ML estimates for real and hypothetical materials (not calculations)

[ML-r2SCANh] monoclinic K3LiU4Nb4O24 (C2/c): static dielectric constant κ = 19.0
[ML-DFT-HSE06] tetragonal ThMg3Si2O9 (P4/mnc): static dielectric constant κ = 12.0
[ML-DFT-HSE06] hexagonal AgLuO2 (P6_3/mmc): static dielectric constant κ = 10.0
[ML-r2SCAN and PBEsol+U] CeAgTe2 (P21/c): static dielectric constant κ = 23.7